- amorphous B0.39Sn0.24Nb0.2Al0.17Ox: ML-r2SCAN+rVV10 (remark: a learned potential made the glass) Young's modulus 79 GPa
- Ag8Hf4(AsO4)(PO4)7 (P1): ML-r2SCAN estimated band gap 2.4 eV
- amorphous As61Al30Sc9 oxynitride with 30% N: an ML model of a learned potential density 3.9 g/cm³
- Hf7TiO16 (F-43m): ML-HSE06 estimated band gap 5.1 eV
- amorphous P0.8Sc0.2O2.3 on top of 4H-SiC: ML-r2SCAN with hybrid band edges (remark: a learned potential made the glass; this method failed a lab check) electron barrier 4.2 eV
- Sr2Sb2O7 (Cmc21), (110) surface, from the bulk band edges: ML-HSE06 ionization potential 7.0 eV
- molybdenum (Im-3m), dilute Mn solute: ML-r2SCAN heat of solution from its element 0.2 eV
- amorphous In0.5Ga0.37W0.13Ox: ML-r2SCAN+rVV10 (remark: a learned potential made the glass) density 6.4 g/cm³